- ScTaCo₂BiSb in I4̄: ML-r²SCAN (remark: without LO-TO splitting) highest zone-center phonon 273 cm-1
- C$_6$H$_6$CuN$_5$ in Pmmn: ML-r²SCAN and r²SCAN+rVV10 static dielectric constant 3.93
- CoGeS3 in Cc, (010) surface: an ML model of the study of adsorption in HSE06+D4 (starting from r²SCAN's structures) adsorption energy of CO by HSE06+D4 -0.69 eV
- TaNi$_4$O$_5$ in Immm: ML-GGA-PBEsol shear modulus 63 GPa